crystal & space group & theory & centre of the most intense infrared absorption band [cm^-1] \\
\hline
HgWSe2S4 & Pm & ML-r2SCAN+rVV10 and r2SCAN & 308 \\
Lu2HfN2S2 & I4/mmm & ML-DFT-r2SCAN & 351 \\